ML estimates for materials that may not exist (not calculations):

Task: estimate the ML-r2SCAN meta-GGA result for amorphous Fe86Nb14 (remark: a learned potential made the glass).
Answer: ΔE_form 0.14 eV atom⁻¹

Q: What does ML-r2SCAN meta-GGA give for a-Co40B46C7Ta7 (remark: a learned potential made the glass)?
A: The ΔE_form is -0.03 eV atom⁻¹.

Q: What does ML-r2SCAN+rVV10 give for amorphous Ge12P17Se71 (remark: a learned potential made the glass)?
A: The ΔE_form is -0.05 eV atom⁻¹.

Q: What does ML-r2SCAN+rVV10 give for amorphous 22.3Lu2O3–21.5La2O3–21.5Al2O3–34.7PbO (mol%) (remark: a learned potential made the glass)?
A: The ΔE_form is -3.14 eV atom⁻¹.

Task: estimate the ML-r2SCAN+rVV10 result for a-Si51Ge23Te17S9 (remark: a learned potential made the glass).
Answer: ΔE_form 0.06 eV atom⁻¹

Task: estimate the ML-r2SCAN meta-GGA result for a-W58B29Se13 (remark: a learned potential made the glass).
Answer: ΔE_form 0.10 eV atom⁻¹

Task: estimate the ML-r2SCAN+rVV10 result for In33Ge7Hf60 metallic glass (remark: a learned potential made the glass).
Answer: ΔE_form -0.10 eV atom⁻¹

Q: What does ML-r2SCAN+rVV10 give for amorphous Sn45Si39Al16 oxide (remark: a learned potential made the glass)?
A: The ΔE_form is -2.37 eV atom⁻¹.

Task: estimate the ML-r2SCAN+rVV10 result for a-Ge33As27Se35Te5 (remark: a learned potential made the glass).
Answer: ΔE_form -0.05 eV atom⁻¹

Q: What does ML-r2SCAN+rVV10 give for amorphous 43SnO2–32GeO2–19WO3–6ZnO (mol%) (remark: a learned potential made the glass)?
A: The ΔE_form is -1.80 eV atom⁻¹.

Q: What does ML-r2SCAN+rVV10 give for amorphous 74.6SiO2–17.3TiO2–8.1P2O5 (mol%) (remark: a learned potential made the glass)?
A: The ΔE_form is -2.91 eV atom⁻¹.

Task: estimate the ML-r2SCAN+rVV10 result for amorphous B95Ge5 oxide (remark: a learned potential made the glass).
Answer: ΔE_form -2.52 eV atom⁻¹

Q: What does ML-r2SCAN+rVV10 give for amorphous 61ZrO2–11.6Ta2O5–10.4La2O3–17.1TiO2 (mol%) (remark: a learned potential made the glass)?
A: The ΔE_form is -3.54 eV atom⁻¹.

Task: estimate the ML-r2SCAN+rVV10 result for amorphous 66.7Al2O3–18.5Sc2O3–14.8HfO2 (mol%) (remark: a learned potential made the glass).
Answer: ΔE_form -3.39 eV atom⁻¹

Q: What does ML-r2SCAN+rVV10 give for amorphous Ba55Ir45 oxide (remark: a learned potential made the glass)?
A: The ΔE_form is -2.19 eV atom⁻¹.

Q: What does ML-r2SCAN+rVV10 give for amorphous 42.9Y2O3–57.1TeO2 (mol%) (remark: a learned potential made the glass)?
A: The ΔE_form is -2.72 eV atom⁻¹.

Task: estimate the ML-r2SCAN+rVV10 result for a-Si0.51Ti0.37La0.12O1.073N0.578 (remark: a learned potential made the glass).
Answer: ΔE_form -2.51 eV atom⁻¹

Task: estimate the ML-r2SCAN+rVV10 result for amorphous 83.9ZnO–7.5Ga2O3–8.6SiO2 (mol%) (remark: a learned potential made the glass).
Answer: ΔE_form -1.78 eV atom⁻¹

Q: What does ML-r2SCAN+rVV10 give for amorphous Al65Fe35 oxide (remark: a learned potential made the glass)?
A: The ΔE_form is -2.86 eV atom⁻¹.

Task: estimate the ML-r2SCAN+rVV10 result for a-Si66H34 (2.145 g/cc) (remark: a learned potential made the glass).
Answer: ΔE_form 0.22 eV atom⁻¹

Task: estimate the ML-r2SCAN+rVV10 result for amorphous 53.3SiO2–44.1HfO2–2.6Al2O3 (mol%) (remark: a learned potential made the glass).
Answer: ΔE_form -3.25 eV atom⁻¹

Task: estimate the ML-r2SCAN+rVV10 result for amorphous 50.4Bi2O3–49.6TeO2 (mol%) (remark: a learned potential made the glass).
Answer: ΔE_form -1.26 eV atom⁻¹

Q: What does ML-r2SCAN+rVV10 give for amorphous Ti59Mo21Nb20 oxide (remark: a learned potential made the glass)?
A: The ΔE_form is -2.96 eV atom⁻¹.

Q: What does ML-r2SCAN+rVV10 give for amorphous 59.9ZrO2–38.6TiO2–1.5Ta2O5 (mol%) (remark: a learned potential made the glass)?
A: The ΔE_form is -3.51 eV atom⁻¹.

Task: estimate the ML-r2SCAN+rVV10 result for amorphous Al61Si27Mo12 oxide (remark: a learned potential made the glass).
Answer: ΔE_form -3.00 eV atom⁻¹

Q: What does ML-r2SCAN+rVV10 give for a-Sb9Se66S25 (remark: a learned potential made the glass)?
A: The ΔE_form is 0.06 eV atom⁻¹.

Task: estimate the ML-r2SCAN+rVV10 result for amorphous Al21As32Sb8Sn39 (remark: a learned potential made the glass).
Answer: ΔE_form -0.16 eV atom⁻¹

Task: estimate the ML-r2SCAN+rVV10 result for amorphous 88.9SiO2–8.9Al2O3–2.2Nb2O5 (mol%) (remark: a learned potential made the glass).
Answer: ΔE_form -2.98 eV atom⁻¹

Q: What does ML-r2SCAN+rVV10 give for glassy Si17.2Ti15Sr4.4O52.6N10.8 (remark: a learned potential made the glass)?
A: The ΔE_form is -2.83 eV atom⁻¹.

Q: What does ML-r2SCAN+rVV10 give for amorphous Si39B33Na28 oxide (remark: a learned potential made the glass)?
A: The ΔE_form is -2.68 eV atom⁻¹.

Q: What does ML-r2SCAN+rVV10 give for amorphous 50.9ZrO2–18.3La2O3–15.4TiO2–15.4HfO2 (mol%) (remark: a learned potential made the glass)?
A: The ΔE_form is -3.69 eV atom⁻¹.

Q: What does ML-r2SCAN+rVV10 give for a-Ag15S85 (remark: a learned potential made the glass)?
A: The ΔE_form is 0.12 eV atom⁻¹.